Properties predicted by machine learning for real and hypothetical materials (not simulated directly)

We ran ML-r2SCAN meta-GGA on TiRu4P12 (space group Im-3) (remark: without LO-TO splitting) and found that its maximum zone-center phonon frequency (no LO-TO splitting) is 448 cm-1. When TaC(100) (Fm3̄m) on Bi₂Te₂Se(0001) (R3̄m) is calculated with ML-r²SCAN+rVV10 (remark: this method failed a lab check), the work of separation is 0.6 J/m². When BaMg₂As₂(0001) (P3̄m1) on CaO(100) (Fm3̄m) is calculated with ML-r²SCAN+rVV10 (remark: this method failed a lab check), the work of separation is 0.8 J/m². We ran ML-r2SCAN meta-GGA on glassy Fe₃₈Ni₄₅Hf₁₇ (remark: a learned potential made the glass; the modulus is about 15% above a fully relaxed glass's) and found that its elastic modulus (E) is 129 GPa. When La6Lu2Cu2Te13 (space group R-3c) is calculated with ML-r2SCAN meta-GGA, the shear modulus G is 18 GPa. When the (11-2) surface of Fe7Ge3 (space group C2/m) is calculated with ML-r2SCAN meta-GGA, the surface energy is 1.4 J/m². When a (001)-oriented monoclinic Cs₂F₈O₃TeTi₂ surface (space group P2₁) (from the bulk band edges) is calculated with ML-r2SCAN meta-GGA, the IP is 6.7 eV. When Fe(110) (Im3̄m)/Mg₃Nb₆O₁₁(011̄2) (P3̄m1) is calculated with ML-r²SCAN+rVV10 with HSE06 band edges (remark: this method failed a lab check), the Schottky barrier Φn is 0.5 eV. When orthorhombic Ga₃Ni₄Zn (space group Cmmm) is calculated with ML-r2SCAN meta-GGA, the formation energy is -0.3 eV atom⁻¹. We ran ML-r²SCAN with HSE06's shift on 41.2B₂O₃–34.2La₂O₃–24.6SiO₂ glass (mol%) (remark: a learned potential made the glass; this method failed a lab check) and found that its predicted E_Tauc is 6.4 eV. When a (110)-oriented cubic BiPtSe surface (space group P2₁3) is calculated with ML-RPBE, the ΔE_H (RPBE) is -0.2 eV. We ran ML-r²SCAN+rVV10 with HSE06 band edges on W(100) (Im3̄m)/ScAlN₂(010) (Pmc2₁) [wurtzite (10-10)] (remark: this method failed a lab check) and found that its Schottky barrier Φn is 1.6 eV. When C6H10F6N2Si (space group P2/c) is calculated with ML-r²SCAN+rVV10, the compression modulus is 18 GPa. When a MgO(100) (Fm3̄m)/BaZnO₂(101̄0) (P3₁21) junction is calculated with ML-r²SCAN+rVV10 with HSE06 band edges, the VBM of MgO relative to BaZnO₂ is -0.4 eV. We ran ML-r²SCAN+rVV10 with HSE06 band edges on P4/nmm LaSF(001) on Pm-3m BaSnO3(110), fit 4 and found that its VBM of LaSF relative to BaSnO₃ is 1.4 eV. We ran ML-r²SCAN+rVV10 with HSE06 band edges on Fm-3m MgSe(100) on Pnma LaAsTe(001) and found that its VBM of MgSe relative to LaAsTe is -1.5 eV. When largely disordered BaRu on amorphous ZrO2 is calculated with ML-r2SCAN meta-GGA (remark: a learned potential made the glass), the unrelaxed interfacial separation energy per unit area is 3.0 J/m². We ran ML-HSE06 + spin-orbit coupling on the Si₁₋ₓGeₓ (x = 0.34375)/Si₁₋ₓGeₓ (x = 0.53125) heterojunction, (001) orientation, at the in-plane lattice constant of Ge (remark: this method failed a lab check) and found that its CBM of Si₀.₄₆₈₇₅Ge₀.₅₃₁₂₅ relative to Si₀.₆₅₆₂₅Ge₀.₃₄₃₇₅ is 0.2 eV. When monoclinic HgLi₂S₂Se₂Si (space group C2) is calculated with ML-r2SCAN meta-GGA, the hole mass is 1.1 m_0. When Hf2Si3 (space group I-4m2) is calculated with ML-r2SCAN meta-GGA, the orientation-averaged linear expansion coefficient α(300 K) is 8 ppm/K. When Si₀.₈₁Al₀.₁₉O₁.₄₀₉N₀.₃₃₁ glass is calculated with ML-r²SCAN+rVV10 (remark: a learned potential made the glass), the formation energy per atom (E_form) is -2.6 eV atom⁻¹. When Ge₁₉Se₅₆Te₂₅ glass is calculated with ML-r²SCAN+rVV10 (remark: a learned potential made the glass), the formation energy per atom (E_form) is -0.1 eV atom⁻¹. We ran ML-r²SCAN with hybrid band edges on a-Ti₀.₆Al₀.₄O₁.₈/GaN (remark: a learned potential made the glass; this method failed a lab check) and found that its conduction band offset (CBO, barrier for electrons) is 1.1 eV. When the (021) surface of VCo6Zn5 (space group Cmmm) is calculated with ML-r2SCAN meta-GGA, the work function φ is 4.3 eV.